Formula & Functional & Remark & Result \\
\hline
amorphous Si53Ta26Sr21 oxide & ML-r2SCAN & a learned potential made the glass & ΔE_f -3.0 eV/atom \\
amorphous In₅₅Ni₂₄Zr₁₅B₆ & ML-r2SCAN & a learned potential made the glass; the modulus is about 15% above a fully relaxed glass's & modulus of elasticity in tension 68 GPa \\